Machine-learning estimates, not calculations

Task: estimate the ML-estimated r2SCAN+rVV10 result for Pnnm CuSe2(001) on P63/mmc Ti2GaC(0001).
Answer: ideal work of separation (W<sub>sep</sub>) 4.25 J/m2